Estimates for ideal, clean interfaces

[estimated r2SCAN+rVV10] film of Ag₃Sn(001) (Pmmn) on Ta(100) (Im3̄m): work of separation = 3.07 J m-2
[estimated r2SCAN+rVV10] film of Ba₃SnO(110) (Pm3̄m) on Al(100) (Fm3̄m): work of separation = 0.91 J m-2
[estimated r2SCAN+rVV10] film of VB₂(101̄2) (P6/mmm) on CdCN₂(112̄0) (R3̄m) (remark: this method failed a lab check: work of separation): work of separation = 1.66 J m-2
[estimated r2SCAN+rVV10] Im-3m Nb(100) on Fm-3m LaMg3(100): work of separation = 2.69 J m-2
[estimated r2SCAN+rVV10] Sc(0001) on TiAl-ended Ti3AlC(001) (antiperovskite structure) (remark: this method has passed no lab check, and failed one on pairs that react): work of separation = 3.02 J m-2
[estimated r2SCAN+rVV10] film of Au(100) (Fm3̄m) on Ba₃P₄(010) (Fdd2) (remark: this method failed a lab check: work of separation): work of separation = 1.35 J m-2
[estimated r2SCAN+rVV10] P42/mnm MoO2(100) on Fm-3m Rb2O(111) (remark: this method failed a lab check: work of separation): work of separation = 0.72 J m-2
[estimated r2SCAN+rVV10] film of FePd(101) (P4/mmm) on GaP(110) (F4̄3m) (remark: this method failed a lab check: work of separation): work of separation = 2.05 J m-2
[estimated r2SCAN+rVV10] film of YSi₂(101̄1) (P6/mmm) on CaF₂(110) (Fm3̄m) (remark: this method failed a lab check: work of separation): work of separation = 0.68 J m-2
[estimated r2SCAN+rVV10] film of CoSi(110) (P2₁3) on ZnS(110) (F4̄3m) (remark: this method failed a lab check: work of separation): work of separation = 0.93 J m-2
[estimated r2SCAN+rVV10] film of Zr₉S₂(001) (I4₁/amd) on Zr₃GeO₈(001) (I4̄2m) (remark: this method failed a lab check: work of separation): work of separation = 2.79 J m-2
[estimated r2SCAN+rVV10] film of LaRh₂(110) (Fd3̄m) on Mg(0001) (P6₃/mmc): work of separation = 2.47 J m-2
[estimated r2SCAN+rVV10] film of Ta₃AlC₂(0001) (P6₃/mmc) on TcP₃(100) (Pnma) (remark: this method failed a lab check: work of separation): work of separation = 4.95 J m-2
[estimated r2SCAN+rVV10] Cmcm CaSO4(100) on I41/a SrAu2O4(100): work of separation = 0.8 J m-2
[estimated r2SCAN+rVV10] film of TiAl₃(001) (I4/mmm) on BaSe₃(001) (P4̄2₁m) (remark: this method failed a lab check: work of separation): work of separation = 2.19 J m-2
[estimated r2SCAN+rVV10] film of Ag₂F(101̄0) (P3̄m1) on TiSb₂(101) (I4/mcm): work of separation = 1.69 J m-2